Estimated by a model fitted to DFT

wurtzite zinc oxide in P6_3mc, nearest-neighbor C(O)–Zr(Zn) pair | ML-predicted HSE | pair binding energy (> 0 is attractive) for C(O)[−1] + Zr(Zn)[+2] + e⁻ ⇌ (C(O)–Zr(Zn))[0]: 1.48 eV
beta-Ga2O3 in C2/m, F on O's site next to Y on Ga's site | ML-HSE | pair binding energy (> 0 is attractive) for F(O)[+1] + Y(Ga)[0] ⇌ (F(O)–Y(Ga))[+1]: 0.16 eV